Learned estimates of DFT results for real and hypothetical materials (not simulated directly).

Calculations on the Si1−xGex (x = 0.875)–In0.375Al0.4375Ga0.1875P heterointerface on a (001) GaSb substrate with ML-HSE06 + SOC (remark: this method failed a lab check) yield a conduction band offset Ec(In0.375Al0.4375Ga0.1875P) − Ec(Si0.125Ge0.875) of 0.5 eV. With an ML model of the study of adsorption in HSE06+D4 (starting from r2SCAN's structures), we obtain for a (10-12)-oriented surface of N3ScZr2 (P-3m1, trigonal) an adsorption energy E_ads of CO calculated using HSE06 with the D4 dispersion correction of -1.0 eV. With ML-r2SCAN+rVV10 with HSE06 band edges, we obtain for ML α-In2Se3 (tetrahedral In down) supported on TaN (110) (remark: this method failed a lab check) an n-type SBH of 0.5 eV. With an ML model of a dielectric-dependent hybrid + SOC, we obtain for the β-Al0.25In0.25Ga1.5O3–β-Al1.5In0.25Ga0.25O3 heterointerface on a (−201) β-Al0.25In0.25Ga1.5O3 substrate (remark: this method failed a lab check) a valence band offset Ev(β-Al0.25In0.25Ga1.5O3) − Ev(β-Al1.5In0.25Ga0.25O3) of 0.3 eV. With ML-r2SCAN with HSE06 band edges, we obtain for a H interstitial (H_{i}) in palladium diphosphide (C2/c, monoclinic) (optimal growth conditions for forming the defect) (remark: further charges may be stable) a defect formation energy at mid-gap of 1.3 eV. Calculations on the (001) surface of CoAl2N3 (P-4m2) with ML-DFT (r2SCAN) yield an E_surf of 2.1 J m⁻². Calculations on C8H8N2 (P212121) with ML-r2SCAN+rVV10 yield a predicted energy band gap of 3.4 eV. With ML-r2SCAN with HSE06 band edges, we obtain for Al at the Sr position (Al_{Sr}) in BaO3Sr2 (P-3m1, trigonal) (remark: further charges may be stable) an acceptor ionization energy (0/1-) of 4.2 eV. Calculations on Cl2MoN2O14W (P-3m1, trigonal) with ML-r2SCAN+rVV10 yield a formation enthalpy of -0.9 eV per atom. Calculations on a (103)-oriented surface of DyMn3Si (P4/nmm, tetragonal) with ML-DFT (r2SCAN) yield an E_surf of 1.6 J m⁻². With ML-DFT (r2SCAN), we obtain for a neutral Se vacancy (V_{Se}) in HfMgSe9Sn3 (R-3, rhombohedral) (Se-rich regime) a ΔEf of 1.6 eV. Calculations on a (001)-oriented surface of Li3S8VZn4 (P-4, tetragonal) (from the bulk band edges) with ML-hybrid DFT (HSE06) yield an ionization potential of 6.3 eV. Calculations on Pd (111) deposited on ζ-Fe2N-type V2C (110) with ML-r2SCAN+rVV10 (remark: this method failed a lab check) yield a work of interfacial separation per unit area of 4.5 J m⁻². Calculations on Ta5Si3 deposited on CdZnTe2 (110) with ML-r2SCAN with HSE06 band edges (remark: this method failed a lab check) yield an n-type SBH of 0.5 eV. With ML-DD-RSH-CAM, we obtain for Li at the Sr position (Li_{Sr}) in In2O5Sr2 (C2/m, monoclinic) (remark: further charges may be stable) a trap level Et − Ev (1+/0) of 0.9 eV. Calculations on C5H8N2Au (Cmcm, orthorhombic) with ML-r2SCAN+rVV10 yield an effective hole mass of 1.3 m_0.